{"compound": "cubic Pd13Te3(100) grown on cubic ZnTe(100)", "method": "ML-r²SCAN+rVV10", "remark": "this method failed a lab check", "work of separation per unit area [J/m^2]": 1.95}
{"compound": "orthorhombic ZrPtGe(001) grown on cubic ZrIr3(111)", "method": "ML-r²SCAN+rVV10", "remark": "this method failed a lab check", "work of separation per unit area [J/m^2]": 4.37}
{"compound": "Pm-3m MgPd(110) on I4/mmm Pt2Si(100), fit 2", "method": "ML-r²SCAN+rVV10", "remark": "this method failed a lab check", "work of separation per unit area [J/m^2]": 2.96}
{"compound": "orthorhombic ZrGe2(021) grown on α-Ga(100)", "method": "ML-r²SCAN+rVV10", "remark": "this method failed a lab check", "work of separation per unit area [J/m^2]": 1.44}
{"compound": "cubic ZnSe2(100) grown on cubic SrF2(110)", "method": "ML-r²SCAN+rVV10", "remark": "this method failed a lab check", "work of separation per unit area [J/m^2]": 0.32}
{"compound": "tetragonal K2HgO2(110) grown on monoclinic Lu2SiO5(11-1)", "method": "ML-r²SCAN+rVV10", "remark": "this method failed a lab check", "work of separation per unit area [J/m^2]": 1.01}
{"compound": "tetragonal NbP(001) grown on orthorhombic CaSnO3(001)", "method": "ML-r²SCAN+rVV10", "remark": "this method failed a lab check", "work of separation per unit area [J/m^2]": 3.57}
{"compound": "hexagonal Sm(0001) grown on AgAl2(110) (I4/mcm)", "method": "ML-r²SCAN+rVV10", "remark": "this method failed a lab check", "work of separation per unit area [J/m^2]": 2.59}
{"compound": "rhombohedral Sb2Te2Se(0001) grown on orthorhombic Sb2S3(100)", "method": "ML-r²SCAN+rVV10", "remark": "this method failed a lab check", "work of separation per unit area [J/m^2]": 0.25}
{"compound": "hexagonal AlN(10-10) grown on hexagonal MoTe2(0001)", "method": "ML-r²SCAN+rVV10", "remark": "this method failed a lab check", "work of separation per unit area [J/m^2]": 0.49}
{"compound": "o-Zr3N4(100) grown on scheelite-type CaWO4(112)", "method": "ML-r²SCAN+rVV10", "remark": "this method failed a lab check", "work of separation per unit area [J/m^2]": 1.48}
{"compound": "antifluorite Rh2P(110) grown on cubic YZn(110)", "method": "ML-r²SCAN+rVV10", "remark": "this method failed a lab check", "work of separation per unit area [J/m^2]": 3.56}
{"compound": "cubic NbC(100) grown on grossite CaAl4O7(11-1)", "method": "ML-r²SCAN+rVV10", "remark": "this method failed a lab check", "work of separation per unit area [J/m^2]": 1.26}
{"compound": "hexagonal V2AlC(0001) grown on orthorhombic In4Se3(010)", "method": "ML-r²SCAN+rVV10", "remark": "this method failed a lab check", "work of separation per unit area [J/m^2]": 2.37}
{"compound": "chalcopyrite AgInTe2(110) grown on chalcopyrite CaGeN2(100)", "method": "ML-r²SCAN+rVV10", "remark": "this method failed a lab check", "work of separation per unit area [J/m^2]": 1.25}
{"compound": "F-43m CdS(100) on R-3c AlF3(11-20)", "method": "ML-r²SCAN+rVV10", "remark": "this method failed a lab check", "work of separation per unit area [J/m^2]": 0.60}